orthorhombic Ti₂Te₃O in Fmmm, No. 69 / ML-r2SCAN+rVV10 / K_0 34.5 GPa
rhombohedral MnSbPSe in R3m, No. 160 / ML-r2SCAN+rVV10 / K_0 40.6 GPa